Estimates, from a fitted model

Each compound, then its ML-estimated band-gap energy [eV]
CsPbBr<sub>2.6</sub>Cl<sub>0.4</sub> is 2.42
KLuAl<sub>2</sub>O<sub>5</sub> is 5.89
Cs<sub>2</sub>K<sub>0.9</sub>Rb<sub>0.1</sub>ScCl<sub>6</sub> is 5.54
P63mc Fe2Te3O8 is 2.60
CaK<sub>0.04</sub>Rb<sub>0.96</sub>F<sub>3</sub> is 10.91
Cu<sub>3</sub>NbS<sub>3.6</sub>Br<sub>0.4</sub> (P-43m, cubic) is 2.50
Cs<sub>2</sub>InAgI<sub>6</sub> is 1.68
Cu<sub>1.5</sub>Zn<sub>0.5</sub>FeSiS<sub>4</sub> is 2.13
Cd<sub>2</sub>Hg<sub>5</sub>Te<sub>5</sub>Se<sub>2</sub> is 0.24
SrSnO<sub>0.51</sub>S<sub>2.49</sub> is 2.15
Cs0.7Na0.3Br is 6.70
LiCdAs (F-43m, cubic) is 0.62
Sn2Sb0.92Bi0.08S2I3 is 1.53
NaPrO<sub>2</sub> is 4.55
Pr8Cu2AsIO16 is 2.16
AlZn<sub>3</sub>GaSb<sub>4</sub> is 0.95
NaSrTmTe3 is 2.30
Nb<sub>4</sub>GaPt<sub>2</sub>Se<sub>11</sub> is 0.50
Mg<sub>3</sub>Bi<sub>1.45</sub>Sb<sub>0.55</sub> is 0.14
Cs<sub>2</sub>AgBi<sub>0.6</sub>Sb<sub>0.4</sub>Br<sub>6</sub> is 2.15
Mg<sub>2</sub>BP<sub>2</sub>Cl is 2.54
Rb<sub>4</sub>GeP<sub>3.68</sub>As<sub>0.32</sub>Se<sub>12</sub> (Pca2<sub>1</sub>, orthorhombic) is 1.98
LaSbSTeO (P4/nmm, tetragonal) is 0.73
RbLaGeSe<sub>4</sub> is 2.48